Values estimated by a neural network for known or invented materials

## Ag$_4$Ga$_3$Mo$_3$O$_{12}$Pt$_2$ [No. 12]
ML-HSE06 results
heat of formation: -1.33 eV/atom